Rough figures, taken from calculations and perturbed at random.

Based on approximate HSE06, the binding energy (positive if they attract) (between neutral defects) for Ge on Ga's site next to Ti on Ga's site in β-Ga2O3 (C2/m) is estimated at -0.1 eV.
For Te_Ge or Te_Si at the Si₀.₅Ge₀.₅/Si(110) interface (1.19×10¹⁴/cm²) (remark: the alloy is an ordered stand-in), approximate HSE06 gives the segregation energy (from the interior of Si) as -0.02 eV.
This section concerns a strontium peroxide (001) (I4/mmm)/CsCuO(100) (Cmcm) stack, whose valence offset (film less substrate) in approximate r2SCAN+rVV10 with HSE06 band edges is -1.0 eV.
Applied to Fe migration by the interstitial mechanism in WS2 (P63/mmc, bulk 2H, charge 0, unpaired electrons: 2), approximate HSE06 gives the migration barrier (within the (0 0 1) plane) as about 0.58 eV.
The approximate r2SCAN (VASP, unrelaxed, k points: 2, spin orbit: False) value of the segregation energy from the bulk for In for Si in plane 2 (site 2, with 4 Si as neighbours) at a contact of amorphous Ti0.33Si0.67 on Si, sample 4 is about -0.2 eV.
The approximate HSE06+SOC data give the hole barrier from the first layer into the second for the SiGe (Ge content 40.625%)/SiGe (Ge content 18.75%) heterojunction on Si₀.₅Ge₀.₅(001) as about 0.2 eV.
